# Estimates from a network trained on simulations for materials that may not exist

Formula  Theory  Remark  Result
β-AlGaO3/β-(Al0.375Ga0.625)2O3 heterostructure grown on β-In0.25Ga1.75O3(−201)  an ML model of a dielectric-dependent hybrid + SOC  this method failed a lab check  VBO (first layer − the second layer) -0.07 eV
TiN on top of Ge(001)  ML-r2SCAN meta-GGA  -  energy per unit interface area 1.89 J m⁻²